# Machine-learning estimates

Q: What does ML-r²SCAN+rVV10 give for the (111) LuTi4Te4Se4 surface in F-43m, No. 216?
A: The γ_surf is 0.5 J/m^2.

Task: estimate the ML-r²SCAN+rVV10 result for the (01-1) Bi2CrI7 surface in P1, No. 1.
Answer: γ_surf 0.2 J/m^2

Q: What does ML-r2SCAN give for the (112) Mg2SiO4 surface in I-42d, No. 122?
A: The γ_surf is 1.4 J/m^2.

Q: What does ML-r2SCAN give for the (011) KAuTe surface in Pmma, No. 51?
A: The γ_surf is 0.2 J/m^2.

Q: What does ML-r2SCAN give for the (110) ReYSb surface in I4mm, No. 107?
A: The γ_surf is 0.9 J/m^2.

Task: estimate the ML-r2SCAN result for the (2-1-12) SrMgCoF6 surface in P-31c, No. 163.
Answer: γ_surf 0.6 J/m^2

Task: estimate the ML-r2SCAN result for the (001) RbK2PtO4 surface in Pmma, No. 51.
Answer: γ_surf 0.3 J/m^2

Q: What does ML-r²SCAN+rVV10 give for the (210) BeZn3O4 surface in Pmn21, No. 31?
A: The γ_surf is 1.4 J/m^2.

Q: What does ML-r²SCAN+rVV10 give for the (10-10) W5Bi3 surface in P63/mcm, No. 193?
A: The γ_surf is 0.3 J/m^2.

Q: What does ML-r2SCAN give for the (111) ordered AuGa1.5Al0.5 surface in P4/mmm, No. 123?
A: The γ_surf is 0.7 J/m^2.

Q: What does ML-r²SCAN+D4 give for the (10-12) Y3SeCl7 surface in P3m1, No. 156?
A: The γ_surf is 0.3 J/m^2.

Q: What does ML-r²SCAN+rVV10 give for the (101) Sr9Sn3O2 surface in P4/mmm, No. 123?
A: The γ_surf is 0.8 J/m^2.

Q: What does ML-r2SCAN give for the (101) ScBO3 surface in Pnma, No. 62?
A: The γ_surf is 1.0 J/m^2.

Q: What does ML-r2SCAN give for the (22-1) AgGaHf2O6 surface in C2/c, No. 15?
A: The γ_surf is 0.9 J/m^2.

Q: What does ML-RPBE give for the (011) surface of Mg4Sn in P-1?
A: The γ_surf is 0.5 J/m^2.

Q: What does ML-r2SCAN give for the (31-2) surface of ScAl in C2/m?
A: The γ_surf is 1.4 J/m^2.